Estimates, from a fitted model

Columns: ML-estimated compression modulus [GPa]; ML-estimated Debye temperature [kelvins]; ML-estimated melting point [K]; ML-estimated heat conductivity [W/(cm K)]; ML-estimated linear thermal expansion coefficient [10⁻⁶/K]
InFe4ClO7: 121 420 1554 0.051 9.0
Fe(CrSe2)3: 63 280 1339 0.0249 11.9
AgRuO3: 118 280 1125 0.0293 8.6
R-3m NaYTe2: 31.0 210 1563 0.0204 19.3
CrBiO4: 79 290 1222 0.0188 10.6
Nb0.61W0.39B: 308 640 3036 0.59 5.6
MnAgSb: 53 190 1020 0.0166 17.2
Sb2Se3O12: 32.6 280 897 0.0392 18.0
Ti0.027Mg0.49Eu0.2898Fe0.1932O: 125 480 1922 0.0343 10.6
CdFe2Te4: 31.8 170 1038 0.0215 12.2
Ge0.11Sn0.89Te: 37.2 190 938 0.0155 18.8
LaCu4Ga: 94 280 1169 0.193 14.6
Ni0.21Pt0.79: 261 280 1750 0.57 10.5
La3Mn2Co5O15: 155 430 1707 0.0372 11.9
P63/m In0.4851Pb0.0539Nb3Te4: 73 210 1632 0.0139 11.9
GaI: 19.9 150 586 0.0113 27.2
F2: 4.01 160 78.0 0.0233 44.1
Tm0.85Er0.15O: 146 350 2604 0.140 11.6
LiErSi: 66 380 1632 0.0279 13.1
NbMo2: 248 370 2579 0.62 5.3
S0.96As0.04: 10.0 190 387 0.0165 28.1
SrMg2WN4: 96 420 1825 0.0470 8.7
Au0.92Li0.08: 155 160 1242 1.20 16.1
NdCo0.96Mn0.04O2.968: 171 450 1990 0.0423 10.2
ZnHO2: 54 360 937 0.060 11.5
BRu3: 307 440 1905 0.177 7.9
GaBSb2: 78 340 1030 0.277 6.2
Ga1.6Sb0.4Te0.015: 51 230 527 0.145 14.1
PbPrO3: 119 310 1717 0.0153 11.3
PdCl4: 15.7 170 386 0.0326 26.4
Zn3Sc2Si6O18: 152 620 1741 0.0437 3.3
Zn0.45Pt1.55: 232 260 1659 0.422 10.4